Provenance: each value below was estimated by a machine-learned model emulating the named method, and none was calculated or measured. Some random noise has been added.

The predicted segregation energy (minimum dopant energy over interface sites minus its energy within the semiconductor) for an interface between La (fcc) and Ge(110) containing a substitutional Al atom (remark: an idealized interface), using ML-predicted r2SCAN, is -0.7 eV.
For reference, the ML-predicted HSE06 neutral-pair binding energy (positive when the pair is more stable than its separate neutral parts) for a substitutional Ba atom adjacent to one Li atom in place of a host C atom in diamond is 7.77 eV.
For the Sc_Ga substitutional defect and one Si atom in place of a host Ga atom on neighbouring sites in GaSb (F-43m) (remark: all defects neutral), the defect-defect binding energy expected from ML-predicted HSE06 is 0.38 eV.
The ML-predicted r2SCAN prediction for the best-site segregation energy of the C_i defect at the interface of ScSi on Ge(001) (remark: an idealized interface) is -3.3 eV.
